| compound | symmetry | functional | ħω_p [eV] |
|---|---|---|---|
| CaLa2Ti3Ni2Pt | P4/mmm | ML-r2SCAN | 2.60 |
| Al5Ga4Ni5Pt8 | P2/m | ML-r2SCAN | 3.96 |
| monoclinic HfZr₂C₃ (hafnium zirconium carbide) | C2/m, monoclinic | ML-r2SCAN | 3.43 |
| tetragonal YMg₅ScAl₆Pd₉ | I4̄m2, tetragonal | ML-r2SCAN | 4.31 |
| cubic intermetallic Os₃Be₁₇ | Im3̄, cubic | ML-r2SCAN | 2.74 |
| cubic LiGa₄GeO₈ | F4̄3m, cubic | ML-r2SCAN | 2.64 |
| orthorhombic Ca₂Ag₂As (calcium silver arsenide) | Immm, orthorhombic | ML-r2SCAN | 3.81 |
| orthorhombic intermetallic Zr₃Co₂Ir | Cmmm, orthorhombic | ML-r2SCAN | 4.02 |